| crystal | method | remark | hole barrier from Sr$_{0.5}$Pb$_{0.5}$Hf$_{0.25}$Ti$_{0.75}$O$_{3}$ into NaSbO$_{3}$ [eV] |
|---|---|---|---|
| Sr$_{0.5}$Pb$_{0.5}$Hf$_{0.25}$Ti$_{0.75}$O$_{3}$/NaSbO$_{3}$ interface, strained to PbZr$_{0.5}$Ge$_{0.5}$O$_{3}$ (001) | an ML model of a dielectric-dependent hybrid+SOC | this method failed a lab check | 1.63 |